Estimates, from a fitted model

ML-estimated direct gap E_g^d [electronvolts]:
Ge0.88Pb0.12S = 1.47
Na2Sb6Mo3S8 = 1.21
BiCa2O6Ta = 3.85
P-6 KAg5Se3 = 0.75
CaReO3 = 1.64
CuBS2O8 = 3.23
CuAsS2 (Pnma, No. 62) = 1.58
Ag2BiCl5 = 3.53
Ba6Ta3ZnBi3O19 = 3.56
ZnAl0.11Ga1.89O4 = 5.05
TbSBr = 3.70
Cd2BiTeI5 = 1.99
MgO5Tl2W = 3.93
YEuAgS3 = 1.87
Mg1.5Cu0.5SiO4 = 3.59
Pnnm SbO = 2.12